Estimates, from a fitted model

# ML-estimated band-gap energy [eV]; ML-estimated enthalpy of formation [eV per atom]; ML-estimated electronic permittivity; ML-estimated volume per atom [Å³]; ML-estimated Debye temperature [K]
Rb7EuBi4Br21: 2.22 -1.46 3.75 37.6 124
B4Ge4Ni (P1): 1.24 -0.06 13.5 12.18 539
Mn0.98Nb0.02O: 3.66 -2.01 4.87 11.08 496
Ni0.97Sr0.03SnB2O6: 4.17 -2.20 3.40 9.54 611
Ti0.6Ru0.4O2: 0.91 -2.40 8.5 10.55 620
MnPSe0.15S2.85: 2.89 -0.69 5.9 21.0 251
LuMg2O4: 5.39 -3.28 3.37 11.42 525
Sb2Se0.95S2.05: 1.37 -0.28 13.6 25.3 202
LiCl0.94Br0.06O2: 3.77 -0.81 2.64 14.50 265
Ba6OS5: 3.40 -2.44 4.39 30.4 225
Co0.84Ni0.16TiO3: 2.22 -2.49 5.1 10.31 570
Rb2Zn3As4O14: 4.39 -1.74 2.81 15.16 313
AgSe: 0.82 -0.10 10.7 22.7 152
In6PbSe10: 1.58 -0.61 8.0 27.4 178
In0.97Ga0.03Te: 0.41 -0.38 14.1 30.9 163
SrHBr3O9 (P21/c): 5.05 -0.60 3.17 15.00 253
YBS3: 2.90 -1.46 5.8 19.41 352
Ni0.85As0.7P1.3O4 (C2/m): 3.41 -1.88 3.30 12.17 456
Tl2Sb1.9As0.1SeS3: 1.50 -0.33 10.0 27.1 146
Er0.7Ho0.3In3S6: 1.48 -1.12 7.2 22.3 266
GeO6S2: 5.79 -1.43 2.94 14.21 318
Ge0.1Te0.98Pb0.9Se0.02: 0.30 -0.34 31.2 32.6 171
AgSiAsS5: 2.38 -0.41 6.3 21.8 236
Sr12Ge17(B4O29)2 (P-4): 5.22 -2.58 2.96 12.63 466
Cu0.71Cd0.29Cr2S4: 1.21 -0.80 9.0 17.79 336
HfIn2NiS6: 1.11 -0.98 7.9 20.7 248
Li0.5Si0.05Ge0.95Pb1.75S4: 2.06 -0.61 7.5 24.0 202
EuAg2SnSe4: 1.53 -0.80 8.4 26.2 158
La4MnSe3.5S3.5: 1.93 -2.15 7.3 24.7 234
BaYb1.4Lu0.6Se4: 1.71 -2.11 6.4 27.5 202
Mn2Pb6SO9: 1.97 -1.42 5.4 17.71 197
Li2Hf0.83Zr0.17SeO6: 4.35 -2.25 3.56 10.80 500